Machine-learning estimates, not calculations

A S dopant on a N site adjacent to a Sb dopant on a Ga site in hexagonal GaN was studied in ML-estimated HSE06 (remark: shallow levels aren't counted), where its ε(2+/+) − Ev equals 2.87 eV. Mg on W's site next to interstitial Co in 2H-WS2 (space group P63/mmc) was studied in ML-estimated HSE06 (remark: shallow levels aren't counted), where its ε(-/2-) − Ev equals 0.64 eV. Within ML-predicted HSE06, migration of the Mn interstitial in TiO2 (space group No. 136) (rutile, net charge 0) is found to have a migration barrier of 0.64 eV. Within estimated HSE06, Cd migration by the interstitial mechanism in GeO2 (space group P3121) (α-quartz, charge +2) is found to have a migration barrier of 0.27 eV. A Be dopant on an In site adjacent to O on the In site in bixbyite In2O3 (space group No. 206) was studied in ML-predicted HSE06 (remark: shallow levels aren't counted), where its ε(2+/+) − Ev equals 0.78 eV. Within estimated HSE06, Fe on Al's site next to a vacancy of N in wurtzite AlN (space group P63mc) (remark: shallow levels aren't counted) is found to have an ε(0/-) − Ev of 4.22 eV. A Cl dopant on an O site adjacent to interstitial F in α-Al2O3 (space group No. 167) was studied in ML-predicted HSE06 (remark: shallow levels aren't counted), where its ε(2+/+) − Ev equals 0.59 eV. La on Hf's site next to a vacancy of Hf in monoclinic HfO2 (space group P21/c) was studied in surrogate HSE06 (remark: shallow levels aren't counted), where its ε(-/3-) − Ev equals 2.14 eV. Within ML-estimated HSE06, Y migration by the vacancy mechanism in ZnTe (space group F-43m) (zinc-blende, on Zn's site, paired with a vacancy of Zn, charge -1) is found to have a migration barrier of 1.52 eV. Within ML-estimated HSE06, an Al dopant on a C site adjacent to interstitial O in 4H-SiC is found to have a pair binding energy (positive means attraction) for Al(C) (q = -1) + O(i) (q = -2) → (Al(C)–O(i)) (q = -3) of -0.51 eV. Within ML-r2SCAN, migration of the Ge interstitial in CaF2 (space group No. 225) (fluorite-type, net charge +4) is found to have a migration barrier of 2.39 eV. An Al substitutional adjacent to the vacancy in diamond cubic Si (space group No. 227) was studied in ML-estimated HSE06, where its pair binding energy (positive means attraction) for Al(Si) (q = -1) + V(Si) (q = +2) → (Al(Si)–V(Si)) (q = +1) equals 1.73 eV. Within surrogate r2SCAN, P migration by the interstitial mechanism in InGaZnO4 (space group P2/m) (ordered crystalline, charge +3) is found to have a migration barrier of 1.58 eV. F on O's site next to W on Ga's site in β-Ga2O3 (space group C2/m) was studied in ML-estimated HSE06, where its pair binding energy (positive means attraction) for F(O) (q = +1) + W(Ga) (q = +3) → (F(O)–W(Ga)) (q = +4) equals -1.25 eV. Within ML-estimated r2SCAN, migration of the C interstitial in Sc2O3 (space group No. 206) (bixbyite, net charge 0) is found to have a migration barrier of 1.98 eV. A C dopant on a Hf site adjacent to a Ti dopant on a Hf site in ZrHfO4 (space group No. 7) (ordered alloy) was studied in ML-predicted HSE06, where its pair binding energy (positive means attraction) for Fermi energy at the conduction band edge equals -0.52 eV. Within ML-HSE06, Mo on In's site next to interstitial Fe in zinc-blende InP (space group F-43m) is found to have a pair binding energy (positive means attraction) for neutral pair from neutral constituents of 0.59 eV. An Ag dopant on an Al site adjacent to a Ba dopant on a La site in rhombohedral perovskite AlLaO3 was studied in ML-HSE06, where its pair binding energy (positive means attraction) for Fermi energy at the conduction band edge equals -0.2 eV. Within surrogate r2SCAN, vacancy-assisted diffusion of substitutional B on N sites in TaN (space group No. 187) (WC-type) is found to have a migration barrier of 4.26 eV. Within ML-estimated HSE06, a Sn substitutional adjacent to interstitial Be in alpha-Ge is found to have a pair binding energy (positive means attraction) for Fermi energy at the conduction band edge of 0.16 eV. Within ML-predicted r2SCAN, vacancy-assisted diffusion of substitutional La on Al sites in AlAs (space group No. 216) (zinc-blende, triply negative) is found to have a migration barrier of 2.34 eV. Within estimated HSE06, a Be dopant on a Sn site adjacent to a W dopant on a Sn site in α-SnO is found to have a pair binding energy (positive means attraction) for neutral pair from neutral constituents of 1.08 eV. Ge on Hf's site next to In on Si's site in HfSiO4 (space group I41/amd) was studied in ML-predicted HSE06, where its pair binding energy (positive means attraction) for Ge(Hf) (q = -2) + In(Si) (q = -1) → (Ge(Hf)–In(Si)) (q = -3) equals -0.24 eV. Within ML-estimated HSE06, a Ca dopant on an In site adjacent to a Lu dopant on an In site in CuAu-type GaInAs2 (ordered alloy) is found to have a pair binding energy (positive means attraction) for Ca(In) (q = -1) + Lu(In) (q = 0) → (Ca(In)–Lu(In)) (q = -1) of -0.05 eV.